Machine-learning estimates, not calculations

{"formula": "PdHg(101) (P4/mmm) deposited on V2B3(010) (Cmcm)", "xc": "surrogate r2SCAN+rVV10", "work of separation per unit area [J/m2]": 3.14}
{"formula": "Zr3Te(100) (I-4) deposited on Co2FeSi(100) (Fm-3m)", "xc": "surrogate r2SCAN+rVV10", "work of separation per unit area [J/m2]": 3.66}
{"formula": "FeRh(100) (Pm-3m) deposited on Hf5Te4(110) (I4/m)", "xc": "surrogate r2SCAN+rVV10", "work of separation per unit area [J/m2]": 2.07}
{"formula": "VNi3(001) (I4/mmm) deposited on CsS(011) (Immm)", "xc": "surrogate r2SCAN+rVV10", "remark": "this method failed a lab check: work of separation", "work of separation per unit area [J/m2]": 1.49}
{"formula": "TaN(10-11) (P-62m) deposited on MgSiN2(010) (Pna2_1)", "xc": "surrogate r2SCAN+rVV10", "remark": "this method failed a lab check: work of separation", "work of separation per unit area [J/m2]": 2.24}
{"formula": "Ta(100) (Im-3m) deposited on RuGe(100) (P2_13)", "xc": "surrogate r2SCAN+rVV10", "remark": "this method failed a lab check: work of separation", "work of separation per unit area [J/m2]": 4.75}
{"formula": "RbYS2(10-14) (R-3m) deposited on GeTe(11-20) (R3m)", "xc": "surrogate r2SCAN+rVV10", "work of separation per unit area [J/m2]": 0.44}
{"formula": "InF3(10-14) (R-3c) deposited on RbSmSe2(10-14) (R-3m)", "xc": "surrogate r2SCAN+rVV10", "work of separation per unit area [J/m2]": 1.08}
{"formula": "NbIr(110) (P4/mmm) deposited on SrO2(001) (I4/mmm)", "xc": "surrogate r2SCAN+rVV10", "remark": "this method failed a lab check: work of separation", "work of separation per unit area [J/m2]": 4.77}
{"formula": "Nb3Ge(110) (Pm-3n) deposited on InAs(110) (F-43m)", "xc": "surrogate r2SCAN+rVV10", "remark": "this method failed a lab check: work of separation", "work of separation per unit area [J/m2]": 2.79}
{"formula": "P63/mmc Ru(0001) on R-3m BaNiF6(11-20)", "xc": "surrogate r2SCAN+rVV10", "remark": "this method failed a lab check: work of separation", "work of separation per unit area [J/m2]": 2.13}
{"formula": "GeTe(111) (Fm-3m) deposited on MoS2(0001) (P6_3/mmc)", "xc": "surrogate r2SCAN+rVV10", "work of separation per unit area [J/m2]": 0.32}
{"formula": "TbTe(100) (Fm-3m) deposited on LaSn3(100) (Pm-3m)", "xc": "surrogate r2SCAN+rVV10", "work of separation per unit area [J/m2]": 0.94}
{"formula": "Fm-3m TbN(100) on C2/m AlNbO4(110)", "xc": "surrogate r2SCAN+rVV10", "work of separation per unit area [J/m2]": 1.53}
{"formula": "NbN(10-11) (P-6m2) deposited on Au(111) (Fm-3m)", "xc": "surrogate r2SCAN+rVV10", "work of separation per unit area [J/m2]": 3.32}
{"formula": "Cu3Al(100) (Pmmn) deposited on TiS3(001) (P2_1/m)", "xc": "surrogate r2SCAN+rVV10", "remark": "this method failed a lab check: work of separation", "work of separation per unit area [J/m2]": 0.83}
{"formula": "ThNi2(10-10) (P6/mmm) deposited on NbSb2(001) (C2/m)", "xc": "surrogate r2SCAN+rVV10", "work of separation per unit area [J/m2]": 3.86}
{"formula": "Pd(001) bonded to anatase-type TiO2(001)", "xc": "surrogate r2SCAN+rVV10", "remark": "this method failed a lab check: a work of adhesion's change between two substrates", "interface separation energy [J/m2]": 1.39}
{"formula": "MoC(10-10) (P-6m2) deposited on Ag(100) (Fm-3m)", "xc": "surrogate r2SCAN+rVV10", "work of separation per unit area [J/m2]": 2.67}
{"formula": "Sn(100) (I4_1/amd) deposited on CuScO2(10-10) (P6_3/mmc)", "xc": "surrogate r2SCAN+rVV10", "remark": "this method failed a lab check: work of separation", "work of separation per unit area [J/m2]": 0.55}
{"formula": "Sc2Si2O7(010) (C2/m) deposited on BaMg2Sb2(0001) (P-3m1)", "xc": "surrogate r2SCAN+rVV10", "work of separation per unit area [J/m2]": 1.55}
{"formula": "W2B(211) (I4/mcm) deposited on YGa2(0001) (P6/mmm)", "xc": "surrogate r2SCAN+rVV10", "work of separation per unit area [J/m2]": 3.24}
{"formula": "HfO2(001) (P4_2/nmc) deposited on CdBr2(0001) (P6_3mc) [4H polytype]", "xc": "surrogate r2SCAN+rVV10", "work of separation per unit area [J/m2]": 0.25}
{"formula": "TaSi2(0001) (P6_422) deposited on WSe2(0001) (P6_3/mmc)", "xc": "surrogate r2SCAN+rVV10", "remark": "this method failed a lab check: work of separation", "work of separation per unit area [J/m2]": 0.62}
{"formula": "TiAl3(101) (I4/mmm) deposited on TaC(100) (Fm-3m)", "xc": "surrogate r2SCAN+rVV10", "work of separation per unit area [J/m2]": 2.31}
{"formula": "Ti(10-11) (P6_3/mmc) deposited on Ba2Nb5O9(001) (P4/mmm)", "xc": "surrogate r2SCAN+rVV10", "work of separation per unit area [J/m2]": 2.99}
{"formula": "YRh2(110) (Fd-3m) deposited on Pt(111) (Fm-3m)", "xc": "surrogate r2SCAN+rVV10", "work of separation per unit area [J/m2]": 4.3}
{"formula": "Pb(100) (Fm-3m) deposited on SiO2(001) (I-42d)", "xc": "surrogate r2SCAN+rVV10", "remark": "this method failed a lab check: work of separation", "work of separation per unit area [J/m2]": 1.13}
{"formula": "CaSnO3(010) (Pnma) deposited on Na2O(110) (Fm-3m)", "xc": "surrogate r2SCAN+rVV10", "work of separation per unit area [J/m2]": 2.03}
{"formula": "Cs2TeBr6(111) (Fm-3m) deposited on ZnSe(111)B (F-43m)", "xc": "surrogate r2SCAN+rVV10", "work of separation per unit area [J/m2]": 0.41}
{"formula": "Fm-3m NiSi2(110) on P21/m TiS3(10-1)", "xc": "surrogate r2SCAN+rVV10", "remark": "this method failed a lab check: work of separation", "work of separation per unit area [J/m2]": 1.01}
{"formula": "Ac(100) (Fm-3m) deposited on PbTiO3(100) (P4mm)", "xc": "surrogate r2SCAN+rVV10", "remark": "this method failed a lab check: work of separation", "work of separation per unit area [J/m2]": 2.77}